formula & space group & system & functional & remark & result \\
\hline
SrMg3Cu2O6 & Cm & - & ML-r²SCAN and HSE06 & - & total (electronic + ionic) dielectric constant 13.0 \\
CoSi on InAs(001) & - & - & ML-DFT-r2SCAN & - & γ$_{int}$ 1.74 J/m2 \\
hexagonal beryllium oxide (11-20) covered by antifluorite diiridium phosphide (100) & - & - & ML-r²SCAN+rVV10 & this method failed a lab check & W$_{sep}$ 1.43 J/m2 \\
Al2 C3 Nb1 & Immm, orthorhombic & - & ML-r²SCAN, quasi-harmonic to first order & - & mean linear thermal expansion coefficient at 300 K from r2SCAN 6.9 ppm/K \\
Hg$_{0.4375}$Cd$_{0.5625}$S/In$_{0.25}$Al$_{0.75}$As$_{0.75}$Sb$_{0.25}$ interface, pseudomorphic on MgS$_{0.5}$Te$_{0.5}$(110) & - & - & ML-HSE06 with spin–orbit coupling & this method failed a lab check & CBM of In$_{0.25}$Al$_{0.75}$As$_{0.75}$Sb$_{0.25}$ relative to Hg$_{0.4375}$Cd$_{0.5625}$S 1.16 eV \\
F7 La1 Si1 & P2$_{1}$/m, monoclinic & Si self-interstitial (Si$_{\mathrm{i}}$), under the most favorable growth conditions for the defect & ML-r²SCAN+rVV10 with HSE06 band edges & further charges may be stable & defect formation energy E^f for a mid-gap Fermi level 2.76 eV \\
orthorhombic Cu$_{2}$SnTe$_{3}$(101) on top of orthorhombic gold(III) oxide (110) & - & - & ML-r²SCAN+rVV10 with HSE06 band edges & this method failed a lab check & barrier height Φ$_{Bn}$ 1.20 eV \\
solid solution of gallium in gold at a temperature of 600 K & - & - & ML-DFT-r2SCAN & - & ΔG$_{seg}$ at grain boundaries -0.29 eV \\
CoSO$_{3}$·5H$_{2}$O & P1, triclinic & (1-11) surface plane & ML-r²SCAN+rVV10 & - & ionisation energy 5.08 eV \\
amorphous Nb70Si18Hf12 oxide & - & - & ML-r²SCAN+rVV10 & a learned potential made the glass & density 4.30 g/cc \\
Al2 Ga1 O3 Ti6 & Pm-3m, cubic & (111) surface plane & ML-DFT-r2SCAN & - & specific surface energy 1.50 J/m2 \\
AgAuF5 & P-1 & F vacancy & ML-DFT-HSE06 & further charges may be stable & (+/0) donor level above the valence band 0.86 eV \\
Y2RuRhAl & Imm2 & - & ML-DFT-r2SCAN & - & plasma energy ħω_p 3.86 eV \\
F1 N3 Ni1 & P-6m2, hexagonal & (11-21) surface plane & ML-DFT-r2SCAN & - & specific surface energy 0.20 J/m2 \\
La(001) on Ga-ended Ti2GaC(0001) (211 MAX structure) & - & - & ML-r²SCAN+rVV10 & this method failed a lab check & W$_{sep}$ 2.55 J/m2 \\
monolayer TiS3 on VN(100) & - & - & ML-r²SCAN+rVV10 with HSE06 band edges & this method failed a lab check & barrier height Φ$_{Bn}$ 0.11 eV \\
SrMn3O4 & P3121 & - & ML-DFT-r2SCAN & - & total (electronic + ionic) dielectric constant 13.8 \\
1L-ZrNCl on a tantalum diselenide electrode & - & - & ML-r²SCAN+rVV10 & - & unrelaxed work of separation W$_{sep}$ 0.23 J/m2 \\
VPd2 on InAlP2(001) & - & - & ML-DFT-r2SCAN & - & γ$_{int}$ 0.00 J/m2 \\
ordered YAl$_{0.75}$In$_{0.25}$S$_{3}$ & P2$_{1}$2$_{1}$2$_{1}$, orthorhombic & (011) surface plane & ML-DFT-r2SCAN & - & ionisation energy 6.04 eV \\
Cs4 O1 Rb2 & P2$_{1}$2$_{1}$2$_{1}$, orthorhombic & - & ML-DFT-HSE06 & - & predicted band gap 0.00 eV \\
W3Os on amorphous SiO2 & - & - & ML-DFT-r2SCAN & a learned potential made the glass; this method failed a lab check & effective work function (EWF) 4.26 eV \\
SiO$_{2}$/HfO$_{2}$ (amorphous, oxide dipole layer with Pm/Mg = 75/25) & - & - & ML-DFT-r2SCAN & a learned potential made the glass; this method failed a lab check; the HfO2 is largely crystalline & ΔV$_{th}$ -0.521 V \\
Al1 Bi1 Sc2 Se6 & P2/m, monoclinic & F on the Se site (F$_{\mathrm{Se}}$) & ML-DFT-HSE06 & further charges may be stable & (+/0) donor level above the valence band 1.55 eV \\